Machine-learning estimates, not calculations

crystal, functional, W_sep [J m-2]
PdAs2(100) on top of Cr(100), ML-r2SCAN+rVV10, 3.07
MgSb2O6(101) on top of monoclinic HfO2(10-1), ML-r2SCAN+rVV10, 1.51
Cu3Au(111) on top of RhSi(110), ML-r2SCAN+rVV10, 2.77
WSi2(001) on top of HfSi(210), ML-r2SCAN+rVV10, 2.79